{"formula": "Ba3O(SeO4)2", "sg": "#15", "case": "(310) surface", "xc": "ML-r2SCAN+rVV10", "ionization potential [eV]": 6.02}
{"formula": "Rb2SiTe3", "sg": "#136", "case": "(201) surface", "xc": "ML-r²SCAN", "surface energy [J/m²]": 0.16}
{"formula": "Ca8AgSb5", "sg": "#82", "case": "(100) surface, from the bulk band edges", "xc": "ML-r2SCAN+rVV10", "ionization potential [eV]": 3.84}
{"formula": "CaCuSF", "sg": "P4/nmm", "case": "(100) surface", "xc": "ML-RPBE", "adsorption energy of O by RPBE [eV]": 1.50}
{"formula": "Ag3PTe4", "sg": "#31", "case": "Te vacancy defect (VTe)", "xc": "ML-r2SCAN with HSE06 band edges", "remark": "further charges may be stable", "transition level above valence band (+1/0) [eV]": 0.13}
{"formula": "Y3CoPt2", "sg": "P2/m", "xc": "ML-r²SCAN", "plasma frequency [eV]": 3.32}
{"formula": "a-(Al2O3)0.5(SiO2)0.361(Sc2O3)0.139", "xc": "ML-r2SCAN with HSE06's shift", "remark": "a learned potential made the glass; this method failed a lab check", "estimated Tauc gap [eV]": 6.09}
{"formula": "Sr2Sn", "sg": "#62", "case": "(001) surface, from the bulk band edges", "xc": "ML-r²SCAN", "ionization potential [eV]": 2.52}
{"formula": "Au5Sn on Ge(001)", "xc": "ML-r2SCAN with HSE06 band edges", "remark": "this method failed a lab check", "electron barrier [eV]": 0.65}
{"formula": "a-Zr0.65P0.35O0.87N0.87", "xc": "ML-r2SCAN with HSE06's shift", "remark": "a learned potential made the glass; this method failed a lab check", "estimated Tauc gap [eV]": 3.35}
{"formula": "La8Ce8Mn3Pt3C16", "sg": "#156", "xc": "ML-r²SCAN", "plasma frequency [eV]": 1.14}
{"formula": "a-Al0.6Pr0.4O1.5/InAs", "xc": "ML-r2SCAN with hybrid band edges", "remark": "a learned potential made the glass; this method failed a lab check; 4f levels left out", "electron barrier [eV]": 3.51}
{"formula": "ScCaRh2", "sg": "#187", "xc": "ML-r²SCAN", "bulk modulus [GPa]": 97}
{"formula": "Eu9Mn6Re3N17", "sg": "#95", "xc": "ML-r²SCAN", "shear modulus [GPa]": 64}
{"formula": "amorphous Bi60Ta30Co10 oxide", "xc": "ML-r²SCAN", "remark": "a learned potential made the glass", "static dielectric constant": 25.9}
{"formula": "crystalline Mo3HfN4 on amorphous SiO2", "xc": "ML-r²SCAN", "remark": "a learned potential made the glass; this method failed a lab check", "effective work function [eV]": 3.53}